# Neural-network predictions for known or invented materials (not calculations)

ZrO2 (210) (polar orthorhombic hafnia structure) covered by Os (0001) by ML-r²SCAN+rVV10 (remark: this method failed a lab check) → work of separation 1.50 J/m²
W2B (101) (CuAl2 type) covered by Ni (001) by ML-r²SCAN+rVV10 (remark: this method failed a lab check) → work of separation 5.21 J/m²
Nb-terminated Nb2AlC (0001) (211 MAX type) covered by Na (110) by ML-r²SCAN+rVV10 (remark: this method failed a lab check) → work of separation 1.47 J/m²
PtSi (210) (MnP type) covered by Co (0001) by ML-r²SCAN+rVV10 (remark: this method failed a lab check) → work of separation 3.16 J/m²
Rh(111) on B-ended Mo2B(001) (CuAl2 structure) by ML-r²SCAN+rVV10 (remark: this method failed a lab check) → work of separation 5.03 J/m²
Al(111) on Ti-ended Ti3AlC2(0001) (312 MAX structure) by ML-r²SCAN+rVV10 (remark: this method failed a lab check) → work of separation 3.74 J/m²
TiO2 (001) (anatase structure) covered by Pd (111) by ML-r²SCAN+rVV10 (remark: this method failed a lab check) → work of separation 1.30 J/m²
Bi2O3 (−101) (bismite type) covered by W (110) by ML-r²SCAN+rVV10 (remark: this method failed a lab check) → work of separation 2.29 J/m²
Cu(111) on B-ended NbB2(0001) (aluminium diboride structure) by ML-r²SCAN+rVV10 (remark: this method failed a lab check) → work of separation 3.47 J/m²
Li2CO3 (001) (zabuyelite type) covered by Ni (111) by ML-r²SCAN+rVV10 (remark: this method failed a lab check) → work of separation 0.47 J/m²
Co(0001) on CoSi(001) (FeSi structure) by ML-r²SCAN+rVV10 (remark: this method failed a lab check) → work of separation 3.87 J/m²
Bi2O3 (010) (bismite type) covered by Au (001) by ML-r²SCAN+rVV10 (remark: this method failed a lab check) → work of separation 0.65 J/m²